{"compound": "ZrTe₂/single-layer WSi₂N₄ contact", "method": "ML-r2SCAN+rVV10 with HSE06 band edges", "remark": "this method failed a lab check", "electron barrier [eV]": 2.01}
{"compound": "Zn(0001)/single-layer WSSe (S side down) contact", "method": "ML-r2SCAN+rVV10 with HSE06 band edges", "remark": "this method failed a lab check", "electron barrier [eV]": 0.37}
{"compound": "monolayer PbI2 on Ta(110)", "method": "ML-r2SCAN+rVV10 with HSE06 band edges", "remark": "this method failed a lab check", "electron barrier [eV]": 1.12}
{"compound": "Nb₂CS₂/single-layer ZrSe₂ contact", "method": "ML-r2SCAN+rVV10 with HSE06 band edges", "remark": "this method failed a lab check", "electron barrier [eV]": 0.74}
{"compound": "monolayer HfSe2 on Ir(110)", "method": "ML-r2SCAN+rVV10 with HSE06 band edges", "remark": "this method failed a lab check", "electron barrier [eV]": 0.42}
{"compound": "monolayer HfSe2 on Y(0001)", "method": "ML-r2SCAN+rVV10 with HSE06 band edges", "remark": "this method failed a lab check", "electron barrier [eV]": 0.17}
{"compound": "monolayer antimonene on Ni(100)", "method": "ML-r2SCAN+rVV10 with HSE06 band edges", "remark": "this method failed a lab check", "electron barrier [eV]": 0.94}
{"compound": "monolayer WS2 on In(101)", "method": "ML-r2SCAN+rVV10 with HSE06 band edges", "remark": "this method failed a lab check", "electron barrier [eV]": 0.35}
{"compound": "TiTe₂/single-layer Sb₂Te₃ contact", "method": "ML-r2SCAN+rVV10 with HSE06 band edges", "remark": "this method failed a lab check", "electron barrier [eV]": 0.39}
{"compound": "TiC(100)/single-layer MoSSe (Se side down) contact", "method": "ML-r2SCAN+rVV10 with HSE06 band edges", "remark": "this method failed a lab check", "electron barrier [eV]": 0.93}
{"compound": "Sb(0001)/single-layer SnO contact", "method": "ML-r2SCAN+rVV10 with HSE06 band edges", "remark": "this method failed a lab check", "electron barrier [eV]": 1.86}
{"compound": "TaN(110)/single-layer phosphorene contact", "method": "ML-r2SCAN+rVV10 with HSE06 band edges", "remark": "this method failed a lab check", "electron barrier [eV]": 0.57}